Estimated by a model fitted to DFT

| formula | theory | remark | ideal work of separation [J m-2] |
|---|---|---|---|
| cubic HfRu(110)/tetragonal FeF2(001) stack | ML-r²SCAN+rVV10 | this method failed a lab check: work of separation | 2.6 |
| hexagonal Be(10-11)/hexagonal CdSe(10-10) stack | ML-r²SCAN+rVV10 | this method failed a lab check: work of separation | 0.9 |